Estimated by a model fitted to DFT

According to estimated r2SCAN+rVV10, cubic GaP(110) covered by L12 ScRh3(111) (remark: this method failed a lab check: work of separation) has a W_sep of 2.7 J/m^2.
According to estimated r2SCAN+rVV10, P63/mmc Tc(0001) on I-42d AgGaTe2(103) (remark: this method failed a lab check: work of separation) has a W_sep of 2.2 J/m^2.
At the estimated r2SCAN+rVV10 level, antifluorite Na2Te(111) covered by bcc Li(111) (remark: this method failed a lab check: work of separation) shows a W_sep of 0.6 J/m^2.
According to estimated r2SCAN+rVV10, CsCl-type TmTl(110) covered by pyrite-type PdSb2(110) has a W_sep of 2.2 J/m^2.
According to estimated r2SCAN+rVV10, Pm-3m NbO(100) on P42/mnm SnO2(100) (remark: this method failed a lab check: work of separation) has a W_sep of 3.7 J/m^2.
At the estimated r2SCAN+rVV10 level, tetragonal MoSi2(001) covered by monoclinic TiO(20-1) shows a W_sep of 2.6 J/m^2.
According to estimated r2SCAN+rVV10, cubic GeTe(110) covered by hexagonal NdGa2(0001) (remark: this method failed a lab check: work of separation) has a W_sep of 1.9 J/m^2.
At the estimated r2SCAN+rVV10 level, the Pd(111)–InTaO4(010) (wolframite structure) interface (remark: this method failed a lab check: a work of adhesion's change between two substrates) shows a W_sep of 1.4 J/m^2.
According to estimated r2SCAN+rVV10, orthorhombic Ir2Si(100) covered by WC-type ZrTe(10-10) has a W_sep of 2 J/m^2.
At the estimated r2SCAN+rVV10 level, cubic ZnSe(110) covered by hexagonal NiAs(10-11) (remark: this method failed a lab check: work of separation) shows a W_sep of 0.4 J/m^2.
At the estimated r2SCAN+rVV10 level, Pm-3m LuPd(110) on P-31m Ta2N(10-10) shows a W_sep of 3 J/m^2.
At the estimated r2SCAN+rVV10 level, the Sn(100)–In2O3(11−20) (corundum structure) interface (remark: this method failed a lab check: a work of adhesion's change between two substrates) shows a W_sep of 0.9 J/m^2.
According to estimated r2SCAN+rVV10, trigonal CaMg2Sb2(0001) covered by tetragonal MnPd(001) (remark: this method failed a lab check: work of separation) has a W_sep of 1.7 J/m^2.
According to estimated r2SCAN+rVV10, β-BeO2H2(101) covered by cubic LaRu2(111) (remark: this method failed a lab check: work of separation) has a W_sep of 0.8 J/m^2.
At the estimated r2SCAN+rVV10 level, trigonal SrMg2As2(0001) covered by fcc Au(111) (remark: this method failed a lab check: work of separation) shows a W_sep of 1.4 J/m^2.
At the estimated r2SCAN+rVV10 level, cubic GaAs(100) covered by B2 HoRh(110) (remark: this method failed a lab check: work of separation) shows a W_sep of 2.3 J/m^2.
According to estimated r2SCAN+rVV10, P63/mmc Zr3Al3C5(0001) on Fm-3m PmPo(100) has a W_sep of 1.4 J/m^2.
At the estimated r2SCAN+rVV10 level, R32 Ni3Se2(11-20) on P4mm PbTiO3(210) (remark: this method failed a lab check: work of separation) shows a W_sep of 1.7 J/m^2.
At the estimated r2SCAN+rVV10 level, tetragonal SrHBr(001) covered by cubic PbTe(100) shows a W_sep of 0.2 J/m^2.
According to estimated r2SCAN+rVV10, tetragonal CuInSe2(110) covered by perovskite NdScO3(001) has a W_sep of 1.2 J/m^2.
At the estimated r2SCAN+rVV10 level, orthorhombic RuP2(101) covered by cubic LiZn(100) (remark: this method failed a lab check: work of separation) shows a W_sep of 2.5 J/m^2.
At the estimated r2SCAN+rVV10 level, Fm-3m LaS(100) on P4/mbm YB4(110) shows a W_sep of 2.1 J/m^2.
At the estimated r2SCAN+rVV10 level, rhombohedral B13C2(01-12) covered by orthorhombic Ir2Si(010) shows a W_sep of 3.9 J/m^2.
At the estimated r2SCAN+rVV10 level, cubic Ir3Ge7(100) covered by tetragonal CoGa3(100) shows a W_sep of 2.2 J/m^2.
According to estimated r2SCAN+rVV10, cubic CdF2(111) covered by trigonal Ti6O(0001) (remark: this method failed a lab check: work of separation) has a W_sep of 3.3 J/m^2.
According to estimated r2SCAN+rVV10, I4/mcm Hf2Si(211) on Fm-3m VH2(110) has a W_sep of 3.3 J/m^2.
According to estimated r2SCAN+rVV10, the Zr(0001)–Ti-ended Ti5Si3(0001) (Mn5Si3 structure) interface (remark: this method has passed no lab check, and failed one on pairs that react) has a W_sep of 3.3 J/m^2.
According to estimated r2SCAN+rVV10, Fm-3m BaTe(100) on P-31m InSiTe3(0001) has a W_sep of 0.4 J/m^2.
According to estimated r2SCAN+rVV10, cubic V3Ge(110) covered by body-centered tetragonal In(110) has a W_sep of 2.9 J/m^2.
According to estimated r2SCAN+rVV10, orthorhombic RuB2(110) covered by cubic MgAu(110) has a W_sep of 2.7 J/m^2.
At the estimated r2SCAN+rVV10 level, Fm-3m Pt(110) on Pbcn FeAl3Si2(001) shows a W_sep of 5.8 J/m^2.
According to estimated r2SCAN+rVV10, fcc Pt(111) covered by tetragonal Ta2B(211) has a W_sep of 5.8 J/m^2.